Estimates, from a fitted model

Columns: ML-estimated band gap [electron-volts]; ML-estimated high-frequency dielectric constant; ML-estimated bulk modulus B [GPa]; ML-estimated Debye temperature Θ_D [K]; ML-estimated polycrystalline Young's modulus [GPa]
RuBiS: 0.52 23.4 117 324 177
Li0.5GeBa0.0175Pb1.7325S4: 2.1 7.6 34.3 202 42.5
VSe3: 0.51 12.7 40.8 213 51
Ba2Si4O9F2: 7.4 2.53 71 434 99
PtS3: 1.2 11.7 42.3 254 71
BaSnSe4Hg: 2.2 6.4 27.1 161 37.8
Na0.25K0.75EuS2: 1.8 5.2 42.7 241 52
TbLaTe2Se: 0.9 9.2 54 200 66